Machine-learning estimates, not calculations

We ran ML-r2SCAN+rVV10 on InTe(110) [Fm3̄m] deposited on RbLaO₂(101̄4) [R3̄m] (remark: this method failed a lab check: work of separation) and found that its separation work is 0.5 J/m^2.
When Pt₂Si(101) [I4/mmm] deposited on MgO(100) [Fm3̄m] is calculated with ML-r2SCAN+rVV10 (remark: this method failed a lab check: work of separation), the separation work is 0.82 J/m^2.
When CoSi(110) [P2₁3] deposited on LiZn(100) [Fd3̄m] is calculated with ML-r2SCAN+rVV10, the separation work is 2.35 J/m^2.
When Mo(111) [Im3̄m] deposited on LaPb₃(111) [Pm3̄m] is calculated with ML-r2SCAN+rVV10, the separation work is 2.38 J/m^2.
We ran ML-r2SCAN+rVV10 on Fm-3m ZrN(100) on F-43m AlP(110) (remark: this method failed a lab check: work of separation) and found that its separation work is 1.2 J/m^2.
When IrAs₃(100) [Im3̄] deposited on PdSe₂(001) [Pbca] is calculated with ML-r2SCAN+rVV10, the separation work is 0.67 J/m^2.
We ran ML-r2SCAN+rVV10 on MgPd(110) [Pm3̄m] deposited on YRh₂(110) [Fd3̄m] and found that its separation work is 2.76 J/m^2.
When Pbcn V2C(110) on Pm-3m TmMg(100) is calculated with ML-r2SCAN+rVV10, the separation work is 3.54 J/m^2.
We ran ML-r2SCAN+rVV10 on Pm-3m CoAl(100) on P4/mmm MnIr(101) and found that its separation work is 5.32 J/m^2.
We ran ML-r2SCAN+rVV10 on V₂GaC(0001) [P6₃/mmc] deposited on ZrTe₅(010) [Cmcm] and found that its separation work is 2.05 J/m^2.
We ran ML-r2SCAN+rVV10 on TiAlN₂(001) [P4/mmm] [rock salt (100)] deposited on NbIr(101) [P4/mmm] and found that its separation work is 3.67 J/m^2.
We ran ML-r2SCAN+rVV10 on Co₂B(101) [I4/mcm] deposited on CdS(110) [F4̄3m] (remark: this method failed a lab check: work of separation) and found that its separation work is 1.43 J/m^2.
When TiAl₃(112) [I4/mmm] deposited on ScAl₃N₄(010) [Cm] [wurtzite (11-20)] is calculated with ML-r2SCAN+rVV10 (remark: this method failed a lab check: work of separation), the separation work is 2.12 J/m^2.
When P-6m2 ZrTe(10-10) on I4/mcm Ta2B(001) is calculated with ML-r2SCAN+rVV10, the separation work is 1.96 J/m^2.
We ran ML-r2SCAN+rVV10 on BaPd(010) [Cmcm] deposited on LuNbO₄(010) [C2/c] (remark: this method failed a lab check: work of separation) and found that its separation work is 0.66 J/m^2.
We ran ML-r2SCAN+rVV10 on Pa-3 PdSb2(111) on P-3m1 MgO2H2(0001) (remark: this method failed a lab check: work of separation) and found that its separation work is 0.38 J/m^2.
We ran ML-r2SCAN+rVV10 on Fd-3m LaNi2(100) on C2/m NbTe2(10-1) and found that its separation work is 1.65 J/m^2.
When In(101) on top of orthorhombic perovskite-structured YAlO₃(010) is calculated with ML-r2SCAN+rVV10 (remark: this method failed a lab check: a work of adhesion's change between two substrates), the ideal work of separation (W_sep) is 1.37 J/m^2.
When Fm-3m Rh(100) on P63/m Si3N4(10-10) is calculated with ML-r2SCAN+rVV10 (remark: this method failed a lab check: work of separation), the separation work is 3.06 J/m^2.
When Ta₂AlC(0001) [P6₃/mmc] deposited on Yb(100) [Fm3̄m] is calculated with ML-r2SCAN+rVV10, the separation work is 2.76 J/m^2.
We ran ML-r2SCAN+rVV10 on Hf(0001) on top of zircon-structured ZrSiO₄(101) (remark: this method failed a lab check: a work of adhesion's change between two substrates) and found that its ideal work of separation (W_sep) is 1.99 J/m^2.
We ran ML-r2SCAN+rVV10 on Zr₃GeO₈(001) [I4̄2m] deposited on LiTa₃O₈(110) [C2/c] and found that its separation work is 1.02 J/m^2.
When CrO₂(110) [P4₂/mnm] deposited on Zr₅Te₆(101̄1) [P3̄m1] is calculated with ML-r2SCAN+rVV10, the separation work is 1.64 J/m^2.
We ran ML-r2SCAN+rVV10 on Nb₂GaC(0001) [P6₃/mmc] deposited on Nb₅B₆(010) [Cmmm] and found that its separation work is 4.55 J/m^2.